Estimates for ideal, clean interfaces

hexagonal La(0001)/L12 HfIr3(111) junction; ML-estimated r2SCAN+rVV10; work of separation: 3.78 J/m²